Machine-learning estimates, not calculations

We ran surrogate r2SCAN+rVV10 on I4/mmm HfH2(101) on C2/m CoGe(001) and found that its ideal work of separation is 3.08 J m-2.

We ran surrogate r2SCAN+rVV10 on Ir(001) on RuSi(110) (caesium chloride structure) (remark: this method has passed no lab check, and failed one on pairs that react) and found that its ideal work of separation is 4.71 J m-2.

When Fd-3m MgCu2 (111)/P-3m1 magnesium bromide (0001) is calculated with surrogate r2SCAN+rVV10 (remark: this method failed a lab check: work of separation), the ideal work of separation is 0.29 J m-2.

We ran surrogate r2SCAN+rVV10 on Fm-3m nickel (111)/R-3m KSmS2 (0001) (remark: this method failed a lab check: work of separation) and found that its ideal work of separation is 0.36 J m-2.

When a calcium (111) coating on α-silicon nitride-type silicon nitride (10−10) is calculated with surrogate r2SCAN+rVV10 (remark: this method failed its lab check), the ideal work of separation is 2.81 J m-2.

When Fm-3m lanthanum monoselenide (100)/Pm-3m Ba3SnO (100) is calculated with surrogate r2SCAN+rVV10, the ideal work of separation is 0.96 J m-2.

When Im-3m Mo(111) on Fm-3m Ir2P(110) is calculated with surrogate r2SCAN+rVV10, the ideal work of separation is 4.81 J m-2.

We ran surrogate r2SCAN+rVV10 on P-62m tantalum nitride (10-11)/Fm-3m zirconium nitride (100) and found that its ideal work of separation is 2.31 J m-2.

We ran surrogate r2SCAN+rVV10 on P6/mmm LaZn5(0001) on Pnnm FeAs2(001) (remark: this method failed a lab check: work of separation) and found that its ideal work of separation is 2.31 J m-2.

When P21/m ZrTe3(001) on Fm-3m Rb2Se(110) is calculated with surrogate r2SCAN+rVV10 (remark: this method failed a lab check: work of separation), the ideal work of separation is 0.38 J m-2.

We ran surrogate r2SCAN+rVV10 on I41/amd Sn(101) on P63/m Si3N4(11-20) (remark: this method failed a lab check: work of separation) and found that its ideal work of separation is 2.05 J m-2.

We ran surrogate r2SCAN+rVV10 on C2/m Ni3Sn4 (100)/P63/mmc AlTi4N3 (0001) and found that its ideal work of separation is 4.02 J m-2.

We ran surrogate r2SCAN+rVV10 on P63/mmc rhenium (0001)/P4/mmm titanium aluminide (101) and found that its ideal work of separation is 5.29 J m-2.

When Pm-3m scandium trialuminide (110)/P-6m2 molybdenum phosphide (10-11) is calculated with surrogate r2SCAN+rVV10, the ideal work of separation is 3.35 J m-2.

We ran surrogate r2SCAN+rVV10 on P6/mmm YGa2 (0001)/P63/mmc Ti2AlC (0001) and found that its ideal work of separation is 3.66 J m-2.

We ran surrogate r2SCAN+rVV10 on Immm Nb3B4 (001)/I41/amd lutetium orthovanadate (110) (remark: this method failed a lab check: work of separation) and found that its ideal work of separation is 2.09 J m-2.